Estimated by a model fitted to DFT

Calculations on W on the Hf site neighboring As on the Hf site in m-HfO₂ with estimated HSE06 (remark: shallow levels aren't counted) yield a (2+/3+) defect level above the top of the valence band of 2.77 eV.

With estimated HSE06, we obtain for Y on Al's site next to interstitial F in α-Al2O3 (R-3c) (remark: shallow levels aren't counted) a (0/+) defect level above the top of the valence band of 0.77 eV.